Estimated by a model fitted to DFT

Within surrogate r²SCAN+rVV10, Nb2B3 (010)/MgCl2 (0001) (remark: this method failed a lab check: work of separation) is found to have an interface separation energy of 0.43 J m-2.
Rh2P (110)/CoGe2 (201) was studied in surrogate r²SCAN+rVV10, where its interface separation energy equals 2.89 J m-2.